Within ML-r²SCAN+rVV10, K2YPuSe4 (P2/m) is found to have a hole effective mass m<sub>p</sub>* of 1.30 mₑ.

A (102) slab of B5 Ga1 Se4 (I-4, tetragonal) was studied in ML-r²SCAN+rVV10, where its surface energy γ equals 0.97 J/m^2.

Cu(111) on NaTaO3(120) (orthorhombic perovskite structure) was studied in ML-r²SCAN+rVV10 with HSE06 band edges, where its Schottky barrier height for electrons equals 0.17 eV.

Li2 Na1 O9 Sb3 (Pm, monoclinic) was studied in ML-r2SCAN, where its rigidity modulus equals 80 GPa.

A dilute Pd solute in Cu (Fm-3m) was studied in ML-r2SCAN, where its enthalpy of dissolution of the solute from its elemental form equals -0.33 eV.

Within ML-HSE06, a (221) slab of Ag1 Sc1 Se3 Sr1 (Cmcm, orthorhombic) (from the bulk band edges) is found to have an ionization potential (IP) of 4.96 eV.

A neutral Co vacancy in Co (P4132) (Co-rich) was studied in ML-r2SCAN, where its E<sub>form</sub> equals 1.57 eV.

ZnSrAl2Ge2N6 (P21) was studied in ML-HSE06, where its enthalpy of formation equals -0.77 eV atom⁻¹.

Within ML-r²SCAN with HSE06's shift, amorphous Ge26Sn19Te24Sb31 (remark: a learned potential made the glass; this method failed a lab check) is found to have an estimated optical band gap (Tauc) of 0.27 eV.

Within ML-r²SCAN+rVV10, Fm-3m Cu (100) covered by I-42d CuBSe<sub>2</sub> (103) (remark: this method failed a lab check) is found to have a work of separation of 1.64 J/m^2.

A (110) slab of Cd2 O4 Sn1 (Cmmm, orthorhombic) (from the bulk band edges) was studied in ML-r2SCAN, where its ionization potential (IP) equals 5.96 eV.

Ca2Pb(OH)6 (R-3) was studied in ML-r²SCAN+rVV10, where its hole effective mass m<sub>p</sub>* equals 2.84 mₑ.